At the ML-r²SCAN+rVV10 level, a neutral missing oxygen atom in trigonal Ge2TiO6 in P321 shows a change in net magnetic moment per vacancy of 0.001 Bohr magnetons.